Predictions of a model fitted to DFT (not first-principles results):

Q: What does ML-r2SCAN give for Ga21.8Si8.1W5.3O64.8 glass (remark: a learned potential made the glass)?
A: The ε(0) is 8.1.

Q: What does ML-r2SCAN give for amorphous B81Ba19 oxynitride with 50% N (remark: a learned potential made the glass)?
A: The ε(0) is 7.49.

Task: estimate the ML-r2SCAN result for amorphous As35Ge5Ga3Se57 (remark: a learned potential made the glass).
Answer: ε(0) 11.1

Task: estimate the ML-r2SCAN result for amorphous La64Zr36 oxynitride with 24% N (remark: a learned potential made the glass).
Answer: ε(0) 26.8

Q: What does ML-r2SCAN give for Pb38.1Lu9.5O52.4 glass (remark: a learned potential made the glass)?
A: The ε(0) is 18.4.

Q: What does ML-r2SCAN give for amorphous Sr61Ga22Al17 oxide (remark: a learned potential made the glass)?
A: The ε(0) is 12.2.

Task: estimate the ML-r2SCAN result for amorphous Al56Lu30Ti14 oxide (remark: a learned potential made the glass).
Answer: ε(0) 12.4

Q: What does ML-r2SCAN give for amorphous W48La32Mo20 oxide (remark: a learned potential made the glass)?
A: The ε(0) is 12.9.